However they are worded, all statements below give machine-learned estimates of the named method's results, not calculations or measurements. Some random noise has been added.

The ML-DFT (r2SCAN) number for the relaxed work of separation (cost per unit area of detaching the film, with the impurity on the more favourable face) of LaGaO3(100) coated with Cu(111), with 0.55 ML of manganese at the boundary (remark: not checked against measurements) is 2.0 J m⁻².
For an interface holding 7.5 atoms/nm² of hydrogen between Rh(001) and 4H-structured SiC(10-10) (remark: not checked against measurements), the ML-DFT (r2SCAN) work of adhesion (energy per area to part the interface into relaxed surfaces, leaving the impurity where the energy is lower) is 1.8 J m⁻².
With ML-r2SCAN+rVV10, the work of separation (relaxed, with the impurity staying on whichever surface gives the lower energy) for the Sn(100)/V-terminated SrVO3(001) stack with 2.7 atoms/nm² of nitrogen between the layers (remark: this method has passed no lab check, and failed one on pairs that react) is 1.1 J m⁻².
In ML-r2SCAN+rVV10, the relaxed work of separation (cost per unit area of detaching the film, with the impurity on the more favourable face) associated with Ag(001) in contact with HfGeO4(001) across an interface containing oxygen impurities at 7.7e14 cm⁻² (remark: this method failed a lab check: a work of adhesion's change between two substrates) is 0.62 J m⁻².
Q: What is the ML-r2SCAN+rVV10 relaxed separation work (lower of the values for leaving the impurity on the film or on the substrate) for a film of Sn(100) on CoSi2(111) with nitrogen at a coverage of 1/4 ML at the interface (remark: this method has passed no lab check, and failed one on pairs that react)? A: 1.71 J m⁻².
System: La(111)/TaC(110) with sulfur at a coverage of 3/4 ML between film and substrate (remark: not checked against measurements); functional: ML-DFT (r2SCAN); relaxed work of separation: 3.53 J m⁻².
What does ML-r2SCAN+rVV10 give for the work of separation after relaxation of the Ru(0001)/baddeleyite-structured HfO2(-111) stack with hydrogen at 6.9 atoms per nm² between the layers (remark: this method failed a lab check: a work of adhesion's change between two substrates)? 1.2 J m⁻².
Within ML-DFT (r2SCAN), the work of separation (relaxed separated slabs minus the joined interface, per unit area, with the impurity on its preferred side) for a layer of Re(0001) on a substrate of ZnO(10-10) with 7.0 atoms of sulfur per square nanometre sandwiched between them (remark: not checked against measurements) comes to 0.2 J m⁻².
For an overlayer of Al3Sc(111) on B-terminated HfB2(0001) with hydrogen at 12.7 atoms per nm² at the buried interface (remark: not checked against measurements), the ML-DFT (r2SCAN) relaxed separation work (lower of the values for leaving the impurity on the film or on the substrate) is 0.67 J m⁻².
As for Rh(001) bonded to ZnGa2O4(001) with 1.3e15 atoms/cm² of silicon in between (remark: this method failed a lab check: a work of adhesion's change between two substrates), the relaxed work of separation (cost per unit area of detaching the film, with the impurity on the more favourable face) with ML-r2SCAN+rVV10 comes out at 1.5 J m⁻².
The ML-DFT (r2SCAN) data give the work of separation for MgO(001) covered first with sulfur impurities at 3.0e14 cm⁻² and then with Cu3Au(111) (remark: not checked against measurements) as 0.3 J m⁻².
The ML-r2SCAN+rVV10 prediction for the relaxed adhesion energy (work per area to split the interface, minimized over which surface keeps the impurity) of Ta(110) on tetragonal zirconia-structured ZrO2(101) with 10.3 atoms of oxygen per square nanometre where the two meet (remark: this method failed a lab check: a work of adhesion's change between two substrates) is about 1.81 J m⁻².
The relaxed work of separation obtained with ML-DFT (r2SCAN) for NbO(110) coated with Sn(100), with 12.0 atoms of chlorine per square nanometre at the boundary (remark: not checked against measurements) is 0.4 J m⁻².
Density functional theory with ML-r2SCAN+rVV10 puts the relaxed work of separation for the Ni(001)/YF3(111) boundary decorated with oxygen impurities at 1.7e14 cm⁻² (remark: this method failed a lab check: a work of adhesion's change between two substrates) at 0.8 J m⁻².
System: Ag(111) on Ni2B(112) with nitrogen at 2.8 atoms per nm² between them (remark: this method has passed no lab check, and failed one on pairs that react); functional: ML-r2SCAN+rVV10; relaxed adhesion energy (work per area to split the interface, minimized over which surface keeps the impurity): 1.9 J m⁻².
The ML-DFT (r2SCAN) result for the relaxed work of separation of a layer of Sn(100) on a substrate of B-terminated ScB2(0001) with a sheet density of 6.3e14 fluorine atoms per cm² sandwiched between them (remark: not checked against measurements) is 1.19 J m⁻².
The value we adopt for the ML-DFT (r2SCAN) work of separation (relaxed, with the impurity staying on whichever surface gives the lower energy) of a layer of Mo(110) on a substrate of NaCl(110) with phosphorus at a dose of 4.6e14 cm^-2 sandwiched between them (remark: not checked against measurements) is 0.3 J m⁻².
For the work of adhesion (energy per area to part the interface into relaxed surfaces, leaving the impurity where the energy is lower) for the Ag(111)/NiSi2(111) junction incorporating 10.0 boron atoms per square nanometre (remark: not checked against measurements), the ML-DFT (r2SCAN) value is 1.2 J m⁻².
